Estimated by a model fitted to DFT

Calculations on As substituting for Zr paired with one Ga atom in place of a host Zr atom at nearest-neighbour distance in monoclinic ZrO2 (space group P21/c) with ML-estimated HSE06 yield a binding energy associated with As_Zr(+1) + Ga_Zr(+1) → As_Zr–Ga_Zr(+2) of 0.44 eV. Calculations on the Ge_Y-Li_Y complex in bixbyite Y2O3 with ML-estimated HSE06 yield a fixed-charge binding energy (q = -1) of 0.9 eV. With ML-predicted HSE06, we obtain for the Be_Si substitutional defect adjacent to a single Ag atom replacing Si in 4H-SiC (remark: shallow levels aren't counted) a transition level above valence band (-3/-4) of 2.5 eV. Calculations on a Sc_Ge substitution beside substitutional gold on the germanium sublattice in SiGe, ordered as zinc blende (the real alloy is random) with surrogate HSE06 (remark: shallow levels aren't counted) yield a transition level for 0/-1 relative to the VBM of 0.25 eV. Calculations on a nearest-neighbor pair of Se on the O site and a Ge atom occupying a Ga site in beta-Ga2O3 (space group C2/m) with ML-predicted HSE06 yield a pair binding energy at total charge +5 of -1.54 eV. With ML-estimated HSE06, we obtain for K substituting for Ga as a nearest neighbour of Te occupying one Sb site in zinc-blende GaSb a binding energy (positive if they attract) (between neutral defects) of 1.27 eV. Calculations on the nearest-neighbour pair of a single Si atom replacing Mo and C substituting for S in bulk 2H-MoS2 with ML-predicted HSE06 yield a binding energy with the Fermi level at mid-gap of 0.72 eV. Calculations on the indium vacancy paired with a fluorine atom at an interstitial site in zinc-blende InP (space group F-43m) with estimated HSE06 yield an energy released by the reaction v_In(0) + F_i(-1) → v_In–F_i(-1) of 1.16 eV. With estimated HSE06, we obtain for a complex of As in place of one Si atom and a Cr interstitial in α-quartz SiO2 (remark: shallow levels aren't counted) a 0/-1 charge-state transition energy above the VBM of 6.07 eV. Calculations on a nearest-neighbor pair of substitutional Ga on the Zr sublattice and Be at a Hf site in Hf0.5Zr0.5O2 in hafnia's polar orthorhombic form, with Hf and Zr in alternate (001) planes with ML-predicted HSE06 (remark: shallow levels aren't counted) yield a transition level for -3/-5 relative to the VBM of 5.53 eV. Calculations on the F_i-N_i complex in hafnon, HfSiO4 with ML-estimated HSE06 (remark: shallow levels aren't counted) yield a transition level above valence band (0/-1) of 3.48 eV. With ML-HSE06, we obtain for substitutional germanium on the gallium sublattice paired with a C_i interstitial in wurtzite GaN a binding energy in the neutral charge state of 1.02 eV. Calculations on C substituting for N next to a single B atom replacing Si in beta-Si3N4 (space group P63/m) with ML-predicted HSE06 yield an energy released by the reaction B_Si(0) + C_N(+1) + h⁺ → B_Si–C_N(+2) of 1.6 eV. Calculations on Ge on Zn's site next to interstitial K in wurtzite ZnO with surrogate HSE06 (remark: shallow levels aren't counted) yield a transition level for +2/+1 relative to the VBM of 1.89 eV. Calculations on the 0 state of diffusing Pt interstitials in InGaZnO4 (ordered crystalline) with ML-estimated r2SCAN yield a migration barrier of 1.24 eV. With surrogate HSE06, we obtain for the nearest-neighbour configuration of substitutional Ba on the Hf site and the Sr_Hf substitutional defect in monoclinic HfO2 (space group P21/c) a defect-pair binding energy for Ba_Hf(0) + Sr_Hf(-2) → Ba_Hf–Sr_Hf(-2) of 1.03 eV. Calculations on substitutional Sn on the O sublattice beside a Mn_Sn substitution in rutile SnO2 with ML-predicted HSE06 (remark: shallow levels aren't counted) yield a +1/-1 ionization level above the VBM of 2.66 eV. With ML-HSE06, we obtain for one Ge atom in place of a host Cd atom adjacent to one Na atom in place of a host Cd atom in sphalerite-type CdTe (remark: shallow levels aren't counted) a transition level above valence band (+1/-1) of 1.13 eV. Calculations on the nearest-neighbour configuration of a single B atom replacing Mg and interstitial Mg in MgO (space group Fm-3m) with estimated HSE06 yield an energy lowering upon pairing, B_Mg(0) + Mg_i(+1) → B_Mg–Mg_i(+1) of 3.36 eV. With ML-predicted HSE06, we obtain for a F_O substitution next to interstitial copper in anatase TiO2 (remark: shallow levels aren't counted) a +3/+2 thermodynamic level (from VBM) of 1.9 eV. Calculations on a nearest-neighbor pair of a H_i interstitial and Ag at a La site in hexagonal La2O3 (space group P-3m1) with ML-HSE06 yield a binding energy (positive if they attract) (Ag_La(-2) + H_i(-1) → Ag_La–H_i(-3)) of 0.07 eV. With ML-HSE06, we obtain for the -1 state of Cr interstitial in silicon a migration barrier of 0.73 eV. With ML-estimated HSE06, we obtain for Y occupying one B site adjacent to Zn occupying one B site in cubic BAs (space group F-43m) a fixed-charge binding energy for Y_B(0) + Zn_B(-1) → Y_B–Zn_B(-1) of -0.05 eV. With surrogate HSE06, we obtain for the Zr-on-Ga substitution and N occupying one P site on neighbouring sites in zinc-blende GaP a binding energy (positive if they attract) (Fermi level at mid-gap) of 0.31 eV.